Rough figures, taken from calculations and perturbed at random

[approximate r2SCAN] InP (space group F-43m), Fe atom at an interstitial site with charge +1, zinc-blende, unpaired electrons: 3 (remark: The search reached its limit of time before it had tried every likely hop, so a lower path is likelier than usual): migration barrier (in all three dimensions) = 0.69 eV
[approximate r2SCAN] zinc-blende AlAs, diffusing Pd interstitials with charge 0 (remark: The lowest form's or the saddle's largest moves, in the smaller cell and then in HSE06, add up to over 0.8 Å, so HSE06's value is less sure): long-range migration barrier (in all three dimensions) = 0.14 eV